Provenance: each value below was estimated by a machine-learned model emulating the named method, and none was calculated or measured. Some random noise has been added.

Method: surrogate HSE06; property: pairing energy (isolated neutral defects minus neutral pair, positive if bound); structure: an adsorbed Au atom paired with one F atom adsorbed on the sheet at nearest-neighbour distance in 1L-WSe2; value: about 2.8 eV.
Note on the Mo_Si–Na_Si pair in 4H-SiC: pairing energy (positive means attraction) for neutral pair from neutral constituents with surrogate HSE06 is 1.2 eV.
The binding energy (positive if they attract) (between neutral defects) obtained with surrogate HSE06 for the Ru–Ni complex (Ru_i–Ni_Si) in zinc blende SiC is 3.4 eV.
Modelling a complex of Ge occupying one W site and an extra Li atom on the monolayer at nearest-neighbour separation in 1L-WS2 with surrogate HSE06, one finds that the pair dissociation energy (energy needed to split the neutral pair into isolated neutral defects) is 2.09 eV.
Within the surrogate HSE06 approximation, the Eb (neutral defects, isolated defects minus complex) for manganese in an interstitial position adjacent to oxygen in an interstitial position in cubic diamond (C) takes the value about 5.6 eV.
Result for the Na-Re pair (Na(Zn)–Re(Zn)) in cubic zinc selenide, surrogate HSE06 level, binding energy E_b (neutral defects, positive means attraction): 2.8 eV.
The surrogate HSE06 prediction for the association energy (positive = bound) for neutral pair from neutral constituents of Au at the Zn position paired with Sc at the Zn position in InGaZnO₄ (P2/m, long-range-ordered alloy) is 2.3 eV.
Evaluating the binding energy Eb for neutral defects (positive means attraction) for H at an interstitial site paired with Cu at an interstitial site in monoclinic gallium oxide with surrogate HSE06 gives about 0.6 eV.
Method: surrogate HSE06; property: binding energy (positive if they attract) (between neutral defects); structure: the Na-Na pair (Na(i)–Na(i)) in 2H-AlN; value: 2.11 eV.
